Estimates for ideal, clean interfaces

hexagonal YbSi2(10-11) on rhombohedral Pt3Te4(0001) was studied in surrogate r2SCAN+rVV10, where its separation work equals 0.79 J/m^2.
Within surrogate r2SCAN+rVV10, Cmcm Nb2B3(010) on Fm-3m SrTe(100) (remark: this method failed a lab check: work of separation) is found to have a separation work of 1.16 J/m^2.
Within surrogate r2SCAN+rVV10, cubic YZn(111) on tetragonal HfO2(100) (remark: this method failed a lab check: work of separation) is found to have a separation work of 1.6 J/m^2.
Within surrogate r2SCAN+rVV10, the interface between CuAu(101) and ZrC(110) (rock salt type) (remark: this method has passed no lab check, and failed one on pairs that react) is found to have an ideal work of separation (W_sep) of 3.49 J/m^2.
tetragonal TiAl3(001) on monoclinic Li3TaO4(001) was studied in surrogate r2SCAN+rVV10 (remark: this method failed a lab check: work of separation), where its separation work equals 1.19 J/m^2.
Within surrogate r2SCAN+rVV10, Pnnm CuSe2(010) on R-3c NaNO3(10-11) (remark: this method failed a lab check: work of separation) is found to have a separation work of 0.21 J/m^2.
Within surrogate r2SCAN+rVV10, orthorhombic CrB(111) on cubic Ag(111) is found to have a separation work of 2.49 J/m^2.
Pm-3m ZrRu(110) on P42/mnm SnO2(110) was studied in surrogate r2SCAN+rVV10 (remark: this method failed a lab check: work of separation), where its separation work equals 3.15 J/m^2.
Within surrogate r2SCAN+rVV10, the interface between Mo(110) and CeO2(111) (fluorite type) (remark: this method failed a lab check: a work of adhesion's change between two substrates) is found to have an ideal work of separation (W_sep) of 2.63 J/m^2.
Within surrogate r2SCAN+rVV10, cubic C(110) on cubic TiPtSn(110) is found to have a separation work of 3.77 J/m^2.
tetragonal BaNb7O9(001) on cubic TiN(100) was studied in surrogate r2SCAN+rVV10, where its separation work equals 2.4 J/m^2.
cubic HfN(100) on cubic HfB12(100) was studied in surrogate r2SCAN+rVV10, where its separation work equals 2.99 J/m^2.
Within surrogate r2SCAN+rVV10, P-421c Pd4S(100) on P6/mmm ScB2(0001) is found to have a separation work of 4.59 J/m^2.
Within surrogate r2SCAN+rVV10, tetragonal NbAs(101) on cubic TmNiSb(110) (remark: this method failed a lab check: work of separation) is found to have a separation work of 2.61 J/m^2.
the interface between Y(0001) and TaN-terminated TaN(0001) (ε-TaN structure) was studied in surrogate r2SCAN+rVV10 (remark: this method has passed no lab check, and failed one on pairs that react), where its ideal work of separation (W_sep) equals 4.23 J/m^2.
the interface between Na(110) and CoO-terminated PtCoO2(01−11) (delafossite type) was studied in surrogate r2SCAN+rVV10 (remark: this method has passed no lab check, and failed one on pairs that react), where its ideal work of separation (W_sep) equals 1.51 J/m^2.
Within surrogate r2SCAN+rVV10, cubic ThN(100) on cubic ScF3(100) (remark: this method failed a lab check: work of separation) is found to have a separation work of 0.95 J/m^2.
Within surrogate r2SCAN+rVV10, cubic Fe(100) on orthorhombic Pd2B(010) is found to have a separation work of 3.77 J/m^2.
Within surrogate r2SCAN+rVV10, P6/mmm SrPd5(11-21) on Fd-3m LuRh2(111) is found to have a separation work of 3.58 J/m^2.
tetragonal TiAl3(112) on TaN(10-11) (P-62m) was studied in surrogate r2SCAN+rVV10, where its separation work equals 3.11 J/m^2.
cubic LaNi2(111) on hexagonal Zn(0001) was studied in surrogate r2SCAN+rVV10, where its separation work equals 2.33 J/m^2.
Within surrogate r2SCAN+rVV10, Pm-3m TiRu(110) on F-43m TbNiSb(110) (remark: this method failed a lab check: work of separation) is found to have a separation work of 3.46 J/m^2.
Within surrogate r2SCAN+rVV10, the interface between Pb(111) and MoC(10−10) (tungsten carbide type) (remark: this method has passed no lab check, and failed one on pairs that react) is found to have an ideal work of separation (W_sep) of 1.61 J/m^2.
Within surrogate r2SCAN+rVV10, monoclinic Ni3Sn4(100) on orthorhombic Cu3Ge(001) is found to have a separation work of 2.66 J/m^2.
Within surrogate r2SCAN+rVV10, cubic Cu(111) on cubic MnSe(100) (remark: this method failed a lab check: work of separation) is found to have a separation work of 1.28 J/m^2.
TaN(10-10) (P-62m) on monoclinic InTaO4(010) was studied in surrogate r2SCAN+rVV10 (remark: this method failed a lab check: work of separation), where its separation work equals 2.98 J/m^2.
Al(111) on WB(110) (α-MoB structure) was studied in surrogate r2SCAN+rVV10 (remark: this method has passed no lab check, and failed one on pairs that react), where its ideal work of separation (W_sep) equals 2.74 J/m^2.
Pm-3m ScPd3(110) on Fm-3m NaCl(100) was studied in surrogate r2SCAN+rVV10 (remark: this method failed a lab check: work of separation), where its separation work equals 0.83 J/m^2.
Within surrogate r2SCAN+rVV10, tetragonal TiAlN2(001) [rock salt (100)] on tetragonal PdHg(101) is found to have a separation work of 2.28 J/m^2.
Within surrogate r2SCAN+rVV10, orthorhombic Ni2Si(101) on trigonal BaMg2Bi2(10-11) (remark: this method failed a lab check: work of separation) is found to have a separation work of 1.4 J/m^2.
Fd-3m LuRh2(100) on Pnma HfSi(210) was studied in surrogate r2SCAN+rVV10, where its separation work equals 3.51 J/m^2.
Within surrogate r2SCAN+rVV10, the interface between TiN(001) and Sc2Si2O7(110) (thortveitite type) (remark: this method failed a lab check: a work of adhesion's change between two substrates) is found to have an ideal work of separation (W_sep) of 0.94 J/m^2.